formula & space group & method & remark & result \\
\hline
monolayer GaSe on VS2 & - & ML-r²SCAN+rVV10 with HSE06 band edges & this method failed a lab check & electron barrier 2.08 eV \\
ordered BaIn$_{0.5}$Ga$_{1.5}$ & Cm, No. 8 & ML-DFT (r2SCAN) & - & plasma frequency 2.17 eV \\